Approximate values from a learned model for real and hypothetical materials (not simulated directly)

[ML-r2SCAN meta-GGA] TiV3MoW2 (space group Pmm2): heat of formation = -0.1 eV/atom
[ML-r2SCAN+rVV10] monolayer GaS on an AuIn2(111) electrode: unrelaxed interfacial cleavage energy = 0.3 J m-2
[ML-r2SCAN meta-GGA] Y4AlPSe2 (space group P2/m): Drude plasma energy ħΩ_p = 2.7 eV
[ML-r2SCAN+rVV10] Fm-3m TaC(100) on Fm-3m Fe(111), fit 2 (remark: this method failed a lab check): ideal work of separation (W_sep) = 3.5 J m-2
[ML-r2SCAN+U and HSE06] MgSnVF6 (space group P-31c): electronic part of the relative permittivity (εel) = 2.5
[ML-r2SCAN+rVV10] a-Hf22.9Al9.3Sc6.6O44N17.1 (remark: a learned potential made the glass): ΔE_form = -3.0 eV/atom
[ML-r2SCAN meta-GGA] Ca2FeIn (space group Fm-3m), (110) facet: work function φ = 3.0 eV
[ML-r2SCAN+rVV10] ZrS(001)/Zr9S2(001) interface (remark: this method failed a lab check): ideal work of separation (W_sep) = 2.3 J m-2
[ML-r2SCAN meta-GGA] Lu2Ti2Mn8Ga16W7 (space group P-3m1): Drude plasma energy ħΩ_p = 2.0 eV
[ML-r2SCAN meta-GGA] a-Si18.3Al15.1Ti2.5O64.2 (remark: a learned potential made the glass): estimated band gap including tail states = 3.2 eV
[ML-r2SCAN+rVV10] GdYBr6 (space group C2): effective mass of a hole (m*h) = 1.7 mₑ
[ML-HSE06 with spin–orbit coupling] In0.5625Al0.4375As–Al0.125Ga0.875As0.1875Sb0.8125 heterointerface, (110) orientation, at the in-plane lattice constant of InP (remark: this method failed a lab check): ΔEv (first layer relative to the second layer) = -0.9 eV